Values estimated by a neural network for real and hypothetical materials (not calculations)

Crystal	Theory	Remark	Result
junction between PbTiO₃ and SrZrₓHf₁₋ₓO₃ (x = 0.5) (substrate: NdGaO₃(001))	an ML model of a dielectric-dependent hybrid with spin–orbit coupling	this method failed a lab check	conduction band offset E_c(SrZr₀.₅Hf₀.₅O₃) − E_c(PbTiO₃) 2.21 eV
junction between β-Al₀.₅In₀.₂₅Ga₁.₂₅O₃ and β-Al₁.₅In₀.₂₅Ga₀.₂₅O₃ (substrate: β-Al₀.₂₅Ga₁.₇₅O₃(010))	an ML model of a dielectric-dependent hybrid with spin–orbit coupling	this method failed a lab check	conduction band offset E_c(β-Al₁.₅In₀.₂₅Ga₀.₂₅O₃) − E_c(β-Al₀.₅In₀.₂₅Ga₁.₂₅O₃) 0.76 eV
junction between β-(InₓGa₁₋ₓ)₂O₃ (x = 0.25) and β-AlInₓGa₁₋ₓO₃ (x = 0.5) (substrate: β-Ga₂O₃(−201))	an ML model of a dielectric-dependent hybrid with spin–orbit coupling	this method failed a lab check	conduction band offset E_c(β-AlIn₀.₅Ga₀.₅O₃) − E_c(β-In₀.₅Ga₁.₅O₃) 0.45 eV
junction between β-(AlₓGa₁₋ₓ)₂O₃ (x = 0.25) and β-Al₁.₂₅In₀.₅Ga₀.₂₅O₃ (substrate: β-Ga₂O₃(001))	an ML model of a dielectric-dependent hybrid with spin–orbit coupling	this method failed a lab check	conduction band offset E_c(β-Al₁.₂₅In₀.₅Ga₀.₂₅O₃) − E_c(β-Al₀.₅Ga₁.₅O₃) 0.07 eV
β-Al1.25Ga0.75O3/β-Al0.5Ga1.5O3 on β-Al0.75Ga1.25O3(010)	an ML model of a dielectric-dependent hybrid with spin–orbit coupling	this method failed a lab check	conduction band offset E_c(β-Al₀.₅Ga₁.₅O₃) − E_c(β-Al₁.₂₅Ga₀.₇₅O₃) -0.85 eV
SrSnO3/Sr0.5Ca0.5ZrO3 on LaInO3(001)	an ML model of a dielectric-dependent hybrid with spin–orbit coupling	this method failed a lab check	conduction band offset E_c(Sr₀.₅Ca₀.₅ZrO₃) − E_c(SrSnO₃) 2.06 eV
β-Al0.75Ga1.25O3/β-Al1.25In0.5Ga0.25O3 on β-Al1.25In0.5Ga0.25O3(−201)	an ML model of a dielectric-dependent hybrid with spin–orbit coupling	this method failed a lab check	conduction band offset E_c(β-Al₁.₂₅In₀.₅Ga₀.₂₅O₃) − E_c(β-Al₀.₇₅Ga₁.₂₅O₃) 0.12 eV
junction between CaₓPb₁₋ₓHfO₃ (x = 0.5) and KₓNa₁₋ₓTaO₃ (x = 0.5) (substrate: SrSnO₃(001))	an ML model of a dielectric-dependent hybrid with spin–orbit coupling	this method failed a lab check	conduction band offset E_c(K₀.₅Na₀.₅TaO₃) − E_c(Ca₀.₅Pb₀.₅HfO₃) -1.63 eV
junction between β-Al₀.₂₅In₀.₂₅Ga₁.₅O₃ and β-Al₀.₇₅In₀.₅Ga₀.₇₅O₃ (substrate: β-Al₀.₂₅In₀.₂₅Ga₁.₅O₃(010))	an ML model of a dielectric-dependent hybrid with spin–orbit coupling	this method failed a lab check	conduction band offset E_c(β-Al₀.₇₅In₀.₅Ga₀.₇₅O₃) − E_c(β-Al₀.₂₅In₀.₂₅Ga₁.₅O₃) 0.00 eV
β-Al1.25In0.5Ga0.25O3/β-Al1.5In0.25Ga0.25O3 on β-Ga2O3(−201)	an ML model of a dielectric-dependent hybrid with spin–orbit coupling	this method failed a lab check	conduction band offset E_c(β-Al₁.₅In₀.₂₅Ga₀.₂₅O₃) − E_c(β-Al₁.₂₅In₀.₅Ga₀.₂₅O₃) 0.38 eV
junction between LaAlO₃ and NaNbO₃ (substrate: Sr₀.₅Pb₀.₅Zr₀.₂₅Ti₀.₇₅O₃(001))	an ML model of a dielectric-dependent hybrid with spin–orbit coupling	this method failed a lab check	conduction band offset E_c(NaNbO₃) − E_c(LaAlO₃) -2.04 eV
junction between β-(AlₓGa₁₋ₓ)₂O₃ (x = 0.375) and β-(AlₓIn₁₋ₓ)₂O₃ (x = 0.75) (substrate: β-Ga₂O₃(−201))	an ML model of a dielectric-dependent hybrid with spin–orbit coupling	this method failed a lab check	conduction band offset E_c(β-Al₁.₅In₀.₅O₃) − E_c(β-Al₀.₇₅Ga₁.₂₅O₃) 0.43 eV